Machine-learning estimates, not calculations

Task: estimate the ML-r2SCAN+rVV10 result for hexagonal BaAg5(11-21) grown on tetragonal titanium trialuminide (101).
Answer: work of separation (WoS) 2.16 J m-2

Task: estimate the ML-r2SCAN+rVV10 result for hexagonal tantalum diboride (10-11) grown on tetragonal selenium dioxide (100) (remark: this method failed a lab check: work of separation).
Answer: work of separation (WoS) 0.84 J m-2

Q: What does ML-r2SCAN+rVV10 give for zinc(0001)/PtCoO2(01−12) (delafossite type) (remark: this method has passed no lab check, and failed one on pairs that react)?
A: The interfacial cleavage energy is 1.49 J m-2.

Q: What does ML-r2SCAN+rVV10 give for I41md NbP(101) on P4/mmm TaRu(111)?
A: The work of separation (WoS) is 3.99 J m-2.

Q: What does ML-r2SCAN+rVV10 give for cubic RuGe(110) grown on cubic copper tantalum telluride (110)?
A: The work of separation (WoS) is 1.15 J m-2.

Q: What does ML-r2SCAN+rVV10 give for cubic copper(110) grown on tetragonal Mo3B2(201)?
A: The work of separation (WoS) is 3.85 J m-2.

Q: What does ML-r2SCAN+rVV10 give for tetragonal lead titanate (100) grown on rhombohedral KLaO2(0001)?
A: The work of separation (WoS) is 0.46 J m-2.

Task: estimate the ML-r2SCAN+rVV10 result for cubic VTc(111) grown on orthorhombic copper zinc silicon sulfide (010) (remark: this method failed a lab check: work of separation).
Answer: work of separation (WoS) 2.24 J m-2

Task: estimate the ML-r2SCAN+rVV10 result for orthorhombic CaAg(001) grown on orthorhombic Ir2Si(100).
Answer: work of separation (WoS) 2.95 J m-2

Task: estimate the ML-r2SCAN+rVV10 result for hexagonal palladium monotelluride (10-10) grown on cubic calcium sulfide (100) (remark: this method failed a lab check: work of separation).
Answer: work of separation (WoS) 0.36 J m-2

Task: estimate the ML-r2SCAN+rVV10 result for cubic LuPd(100) grown on tetragonal Ba3In2O6(001) (remark: this method failed a lab check: work of separation).
Answer: work of separation (WoS) 1.77 J m-2

Q: What does ML-r2SCAN+rVV10 give for cubic CuAu3(110) grown on hexagonal vanadium phosphide (10-10)?
A: The work of separation (WoS) is 2.13 J m-2.

Q: What does ML-r2SCAN+rVV10 give for hexagonal dysprosium(10-10) grown on tetragonal zirconium silicon sulfide (001)?
A: The work of separation (WoS) is 2.04 J m-2.

Task: estimate the ML-r2SCAN+rVV10 result for cubic FeCo(110) grown on orthorhombic YCuS2(101) (remark: this method failed a lab check: work of separation).
Answer: work of separation (WoS) 1.85 J m-2

Task: estimate the ML-r2SCAN+rVV10 result for tetragonal Mo3B2(100) grown on cubic cobalt aluminide (110).
Answer: work of separation (WoS) 4.35 J m-2

Q: What does ML-r2SCAN+rVV10 give for cubic titanium nitride (100) grown on cubic TmIn3(100)?
A: The work of separation (WoS) is 1.38 J m-2.

Q: What does ML-r2SCAN+rVV10 give for beryllium(0001)/titanium dioxide (110) (brookite structure) (remark: this method failed a lab check: a work of adhesion's change between two substrates)?
A: The interfacial cleavage energy is 0.89 J m-2.

Task: estimate the ML-r2SCAN+rVV10 result for tetragonal Nb4N5(100) grown on cubic cadmium sulfide (111)A (remark: this method failed a lab check: work of separation).
Answer: work of separation (WoS) 1.52 J m-2

Task: estimate the ML-r2SCAN+rVV10 result for rhombohedral bismuth(01-12) grown on hexagonal ytterbium disilicide (11-21).
Answer: work of separation (WoS) 0.89 J m-2

Task: estimate the ML-r2SCAN+rVV10 result for cubic BaMoO3(111) grown on cubic cobalt aluminate (111) (remark: this method failed a lab check: work of separation).
Answer: work of separation (WoS) 2.13 J m-2

Task: estimate the ML-r2SCAN+rVV10 result for cubic lanthanum(110) grown on cubic YIr2(100).
Answer: work of separation (WoS) 3.69 J m-2

Task: estimate the ML-r2SCAN+rVV10 result for zirconium(0001)/Al2SiO5(001) (andalusite type) (remark: this method failed a lab check: a work of adhesion's change between two substrates).
Answer: interfacial cleavage energy 2.02 J m-2

Q: What does ML-r2SCAN+rVV10 give for cubic Mo3Ga(100) grown on orthorhombic copper diselenide (010)?
A: The work of separation (WoS) is 2.95 J m-2.

Task: estimate the ML-r2SCAN+rVV10 result for tetragonal dititanium nitride (210) grown on trigonal MgBe2N2(10-11) (remark: this method failed a lab check: work of separation).
Answer: work of separation (WoS) 2.77 J m-2

Q: What does ML-r2SCAN+rVV10 give for Pm-3m NdCd(110) on P-4m2 Si3Ge(110) [diamond structure (100)] (remark: this method failed a lab check: work of separation)?
A: The work of separation (WoS) is 2.26 J m-2.

Q: What does ML-r2SCAN+rVV10 give for Re(0001) on La2O3(0001) (A-type sesquioxide structure) (remark: this method failed a lab check: a work of adhesion's change between two substrates)?
A: The interfacial cleavage energy is 1.41 J m-2.

Task: estimate the ML-r2SCAN+rVV10 result for Pm-3m ScAl3(110) on Fm-3m NaF(100) (remark: this method failed a lab check: work of separation).
Answer: work of separation (WoS) 0.58 J m-2

Task: estimate the ML-r2SCAN+rVV10 result for Pm-3m NbRh3(110) on P63/mmc Cd(0001).
Answer: work of separation (WoS) 2.93 J m-2

Q: What does ML-r2SCAN+rVV10 give for tetragonal indium(101) grown on cubic barium stannate (100) (remark: this method failed a lab check: work of separation)?
A: The work of separation (WoS) is 1.16 J m-2.

Task: estimate the ML-r2SCAN+rVV10 result for Y(0001) on MgB-ended MgB2(10−14) (aluminium diboride structure) (remark: this method has passed no lab check, and failed one on pairs that react).
Answer: interfacial cleavage energy 2.87 J m-2

Task: estimate the ML-r2SCAN+rVV10 result for orthorhombic calcium zirconate (100) grown on orthorhombic lanthanum ferrite (100).
Answer: work of separation (WoS) 3.06 J m-2

Task: estimate the ML-r2SCAN+rVV10 result for cubic HoTl(110) grown on tetragonal Cr5B3(001).
Answer: work of separation (WoS) 3.59 J m-2